Machine-learning estimates, not calculations

According to ML-estimated hybrid DFT (HSE06), a sodium–vacancy defect pair (Na_Hf–V_O) in baddeleyite-type hafnium oxide has a pairing energy for neutral defects (positive if bound) of 6.95 eV.